Output of a DFT surrogate for known or invented materials:

ML-r2SCAN run on crystalline Bi3Re deposited on amorphous HfO2, interfacial oxygen 4.5 nm⁻² (remark: a learned potential made the glass; this method failed a lab check) finished: eWF = 4.77 eV
ML-r2SCAN run on In3Hf deposited on amorphous Al2O3 (remark: a learned potential made the glass; this method failed a lab check) finished: eWF = 4.05 eV
ML-r2SCAN run on Pb3Ti deposited on amorphous Al2O3 (remark: a learned potential made the glass; this method failed a lab check) finished: eWF = 4.03 eV
ML-r2SCAN run on OsRe deposited on amorphous SiO2 (remark: a learned potential made the glass; this method failed a lab check) finished: eWF = 4.43 eV
ML-r2SCAN run on crystalline Zr3Y deposited on amorphous HfO2, interfacial oxygen 4.5 nm⁻² (remark: a learned potential made the glass; this method failed a lab check) finished: eWF = 3.42 eV
ML-r2SCAN run on Bi3Ni on amorphous HfO2 (remark: a learned potential made the glass; this method failed a lab check) finished: eWF = 4.43 eV
ML-r2SCAN run on HfIr deposited on amorphous Al2O3, interfacial oxygen 2 nm⁻² (remark: a learned potential made the glass; this method failed a lab check) finished: eWF = 4.03 eV
ML-r2SCAN run on Al3Hf on amorphous HfSiO4 (remark: a learned potential made the glass; this method failed a lab check) finished: eWF = 3.90 eV
ML-r2SCAN run on NbRu deposited on amorphous Al2O3, interfacial oxygen 2 nm⁻² (remark: a learned potential made the glass; this method failed a lab check) finished: eWF = 4.27 eV
ML-r2SCAN run on FeSb deposited on amorphous SiO2 (remark: a learned potential made the glass; this method failed a lab check) finished: eWF = 4.50 eV
ML-r2SCAN run on crystalline WTcN2 deposited on amorphous ZrO2 (remark: a learned potential made the glass; this method failed a lab check) finished: eWF = 4.08 eV
ML-r2SCAN run on Ca3Ta deposited on amorphous HfO2 (remark: a learned potential made the glass; this method failed a lab check) finished: eWF = 3.24 eV
ML-r2SCAN run on Au3Mg deposited on amorphous HfSiO4 (remark: a learned potential made the glass; this method failed a lab check) finished: eWF = 4.20 eV
ML-r2SCAN run on crystalline V3IrC4 deposited on amorphous ZrO2 (remark: a learned potential made the glass; this method failed a lab check) finished: eWF = 4.39 eV
ML-r2SCAN run on crystalline Al3Mo on amorphous Al2O3 (remark: a learned potential made the glass; this method failed a lab check) finished: eWF = 3.78 eV
ML-r2SCAN run on crystalline Ta3HfC4 deposited on amorphous ZrO2 (remark: a learned potential made the glass; this method failed a lab check) finished: eWF = 3.85 eV